Machine-learning estimates.

Within ML-r²SCAN, a (001) slab of Li4AsH [I4_1/a] is found to have an ionization potential of 3.6 eV.
Within ML-r²SCAN+rVV10, Na3ZrNbSi3O12 [Cmmm] is found to have a hole mass of 2.6 m_e.
Within ML-r²SCAN+rVV10, a (20-21) slab of BaSe2 [P6_3/mmc] is found to have an ionization potential of 4.2 eV.
Ca4Au3Sb [Im-3m] was studied in ML-r²SCAN, where its shear modulus equals 25 GPa.
A (110) slab of chalcopyrite AgGaTe2 (from the bulk band edges) was studied in ML-HSE06, where its ionization potential equals 5.4 eV.
Within ML-r²SCAN, glassy As16Sb36Se48 (remark: a learned potential made the glass) is found to have a static dielectric constant of 25.
glassy Hf0.89La0.11OxNy (N/(N+O) = 0.38) was studied in ML-r²SCAN+rVV10 (remark: a learned potential made the glass), where its formation energy equals -2.9 eV/atom.
the Nb3Ga–Ge (001) interface was studied in ML-r²SCAN, where its interface energy equals 0.5 J/m².